compound & symmetry & case & functional & remark & result \\
\hline
LiSm2Zr2CoIr2 & P4/nmm & - & ML-DFT-r2SCAN & - & energy of formation -0.57 eV/atom \\
CoSb$_7$Cr$_{24}$N$_{32}$ & Cm & - & ML-DFT-HSE06 & - & estimated band gap 0.37 eV \\
Np$_2$H$_2$I$_3$F & P3m1 & - & ML-r²SCAN+rVV10 & - & mean electron mass 7.0 m_e \\
PbCrOsO$_6$ & P$\bar{3}$1c & - & ML-DFT-r2SCAN & - & mean electron mass 1.68 m_e \\
CaAlGa4 & Cmcm & - & ML-DFT-r2SCAN & - & plasma frequency 5.57 eV \\
GaSn3PSeS12 & P-1 & - & ML-r²SCAN and r²SCAN+rVV10 & - & electronic permittivity 5.97 \\
KTeF$_5$ (potassium pentafluorotellurate) & P4/nmm & - & ML-DFT-r2SCAN & - & hole mass 5.4 m_e \\
Mg2MnWO6 & P21/c & - & ML-r²SCAN+U & - & estimated band gap 2.12 eV \\
ScTiZnPPd & P4/mmm & - & ML-DFT-HSE06 & - & estimated band gap 0.00 eV \\
CsCeSe$_2$ & P6$_3$/mmc & - & ML-r²SCAN and r²SCAN+rVV10 & - & static permittivity 11.3 \\
glassy gallium aluminum scandium oxide (Ga$_{0.51}$Al$_{0.25}$Sc$_{0.24}$O$_{1.5}$) & - & - & ML-DFT-HSE06 & a learned potential made the glass & estimated gap with tail states 4.66 eV \\
Re(0001) on top of β-silicon nitride-structured Si$_3$N$_4$(10$\bar{1}$0) & - & - & ML-r²SCAN+rVV10 with HSE06 band edges & - & electron barrier 3.51 eV \\
Pb(001) on top of IrO$_2$(101) & - & - & ML-r²SCAN+rVV10 & this method failed a lab check & work of separation 1.62 J/m² \\
Ti2B2O7 & P21/m & - & ML-DFT-HSE06 & - & static permittivity 19.8 \\
Hg0.3125Zn0.3125Cd0.375S0.1875Se0.8125/Si0.71875Ge0.28125 on InP(001) & - & - & ML-HSE06 + spin-orbit coupling & this method failed a lab check & electron barrier from the first layer into the second 0.21 eV \\
Na2LaScTe4 & P2/m & (10-2) surface, from the bulk band edges & ML-DFT-HSE06 & - & ionization energy 4.96 eV \\
YMnNiP$_2$ & I$\bar{4}$m2 & - & ML-DFT-r2SCAN & - & bulk modulus 119 GPa \\
InCu$_3$Pd$_3$ & P4/nmm & - & ML-DFT-r2SCAN & - & shear modulus 47.6 GPa \\
glassy silicon titanium boron aluminum oxide (Ti/(Si+Ti+B+Al) = 0.18, B/(Si+Ti+B+Al) = 0.09, Al/(Si+Ti+B+Al) = 0.03) & - & - & ML-r²SCAN+rVV10 & a learned potential made the glass & formation energy -2.99 eV/atom \\
BrF$_5$ (bromine pentafluoride) & Pnma & (210) slab & ML-DFT-r2SCAN & - & surface energy 0.05 J/m2 \\
C2/m Ni3Si4(001) on R-3 CaPdF6(01-12) & - & - & ML-r²SCAN+rVV10 & this method failed a lab check & work of separation 4.08 J/m² \\
Rh(111)/monolayer MoS$_2$ & - & - & ML-r²SCAN+rVV10 & - & unrelaxed work of separation 1.67 J/m² \\
Y$_2$Ir$_2$Sn & Immm & - & ML-DFT-HSE06 & - & estimated band gap 0.00 eV \\
Al3Sb on amorphous SiO2 & - & - & ML-DFT-r2SCAN & a learned potential made the glass & unrelaxed work of separation 0.51 J/m² \\